Compound, Symmetry, Case, Functional, Result
GdV3Ga6Co8, P-42m, -, ML-r2SCAN meta-GGA, 44 component of the elastic stiffness tensor in Voigt notation 87.3 GPa
ordered RbCuTe0.5S0.5, Pmmn, rhodium atom occupying a copper lattice site, "ML-r²SCAN, against HSE06's band edges", deepest defect level measured from the nearest band edge 0.75 eV